Estimated by a model fitted to DFT

## monoclinic Ga2O3, Hf on Ga's site next to Te on O's site
ML-predicted HSE06 results
remark: shallow levels aren't counted
+3/+1 thermodynamic level (from VBM): 1.31 eV

## HfZrO4 (Pc), 1NN complex of the Al_Hf substitutional defect with the Cd-on-Hf substitution, an ordered alloy
surrogate HSE06 results
remark: shallow levels aren't counted
-1/-3 thermodynamic level (from VBM): 1.69 eV